Neural-network predictions for real and hypothetical materials (not simulated directly):

Calculations on the (2 1 0) surface plane of Ag2Hg [Pnma] with ML-r2SCAN+rVV10 yield a surface formation energy of 0.97 J m-2.
With ML-r²SCAN, we obtain for the (1 1 0) surface plane of ZrScW4 [F-43m] a surface formation energy of 2.94 J m-2.
Calculations on the (110) surface of TlAuO2 [Imma] with ML-r2SCAN+U+rVV10 yield a surface formation energy of 0.67 J m-2.
Calculations on the (10-2) surface of LuNbCr3Co2Ru6 [Pm] with ML-r²SCAN yield a surface formation energy of 2.31 J m-2.
Calculations on the (0 1 0) surface plane of Bi4SbAsSe3S3 [P-1] with ML-r²SCAN yield a surface formation energy of 0.27 J m-2.
With ML-r²SCAN, we obtain for the (110) surface of MnP4O11 [Cmme] a surface formation energy of 0.58 J m-2.
Calculations on the (1 0 1) surface plane of LaMg2Nb10SnN5 [P4/mmm] with ML-r²SCAN yield a surface formation energy of 1.72 J m-2.
With ML-r2SCAN+rVV10, we obtain for the (1 1 0) surface plane of CaIr8Ge22NiTe32 [Cm] a surface formation energy of 0.64 J m-2.